Estimated by a model fitted to DFT

With estimated r²SCAN+rVV10, we obtain for I41/amd Sn(100) on P-3m1 Ag2F(01-11) a work of separation of 1.3 J/m². With estimated r²SCAN+rVV10, we obtain for TmAu(100) (Pm-3m) on a HfS2(0001) (P-3m1) substrate (remark: this method failed a lab check: work of separation) a work of separation of 1.8 J/m².